Estimates from a network trained on simulations for materials that may not exist (not first-principles results):

With ML-DFT (r2SCAN), we obtain for BaIr9Zn4 [I4/mcm] an intrinsic resistivity at 300 K of 89 micro-ohm cm.

Calculations on the ZnS1−xTex (x = 0.625)/aluminum arsenide heterojunction, coherently strained to (001)-oriented Hg0.6875Zn0.3125S with ML-HSE06 with spin–orbit coupling (remark: this method failed a lab check) yield a valence-band offset (ZnS0.375Te0.625 minus AlAs) of 0.23 eV.

With ML-r²SCAN+U, we obtain for a (100)-oriented NaBi2TaO6 surface [Pa-3] an ionization energy of 6.23 eV.

With ML-r²SCAN+rVV10 on a learned potential's paths, we obtain for vacancy-mediated silicon self-diffusion in Sb2Si2Te5 [P-3m1] (ion charge: 2, path: the easiest) a migration energy barrier of 1.47 eV.

Calculations on Li14SbTe4As [I-4] with ML-r²SCAN+rVV10 yield a bulk modulus K of 30.5 GPa.

With ML-DFT (r2SCAN), we obtain for a (101)-oriented Ni2Pd3 surface [I4/mmm] a surface formation energy of 1.82 J/m².

With ML-r²SCAN+U, we obtain for Sr3MnTi2O9 [P4mm] a predicted electronic band gap of 1.29 eV.

With ML-r²SCAN with hybrid band edges, we obtain for amorphous Ga0.5Si0.5O1.07N0.46 on 4H-SiC (remark: a learned potential made the glass; this method failed a lab check) a conduction-band offset (Ga0.5Si0.5O1.07N0.46 minus 4H-SiC) of 0.42 eV.

With ML-hybrid DFT (HSE06), we obtain for Nb3In5As2Se9S6 [P21/m] a predicted electronic band gap of 0.66 eV.

Calculations on Fe2Co2CuGe2Au [Cm] with ML-DFT (r2SCAN) yield a ΔHf of 0.03 eV per atom.

With ML-DFT (r2SCAN), we obtain for amorphous Se oxynitride with 35% N (remark: a learned potential made the glass) a formation energy of -1.00 eV per atom.

Calculations on La4Cu2SiSnPd2 [R-3m] with ML-DFT (r2SCAN) yield an elastic shear modulus of 25.6 GPa.

Calculations on a neutral N vacancy in Hf3Nb6GaSn3N2 [R-3m] (N-rich) with ML-r²SCANh yield a defect formation enthalpy ΔHf of 3.31 eV.

With ML-hybrid DFT (HSE06), we obtain for a (20-1)-oriented NbBr4 surface [C2/m] (from the bulk band edges) an ionization energy of 6.79 eV.

With ML-DFT (r2SCAN), we obtain for NbMn2Pt3 [P4/mmm] a bulk modulus K of 196 GPa.

With ML-DFT (r2SCAN), we obtain for a-HfO2 with a Re3Pt overlayer (remark: a learned potential made the glass) an unrelaxed work of separation of 2.26 J/m².